# Estimates from a network trained on simulations for materials that may not exist (not simulated directly)

Na9Zn10W3O20 in No. 12, Na and Zn on each other's sites, charge: 0
functional: ML-r²SCAN
formation energy of a close antisite pair: 0.46 eV

InGa2As3 (010) in No. 9
functional: ML-r2SCAN+rVV10
E_vac − E_VBM: 5.17 eV

amorphous Ga30.9K15.2O53.9
functional: ML-r²SCAN
remark: a learned potential made the glass
static dielectric constant ε_0: 9.3

HfW2/Ge(110) stack
functional: ML-r²SCAN
interfacial energy: 0.49 J/m2

Rb2Cu2TiS4 in No. 132, V_S^× center, S-rich
functional: ML-HSE06+D3
ΔE_f: 4.17 eV

amorphous Al56Mg31Ti13 oxynitride with 38% N
functional: an ML model of a learned potential
density (d): 3.09 g cm⁻³

Sr7Bi2PO2 in I4/mmm
functional: ML-r2SCAN+rVV10
bulk modulus K: 45.4 GPa

TlSrVS4 in P21/m, temperature: 300
functional: ML-r2SCAN+rVV10
isotope-pure κ_ph at T = 300 K, averaged over directions (BTE, r2SCAN): 0.50 W/m-K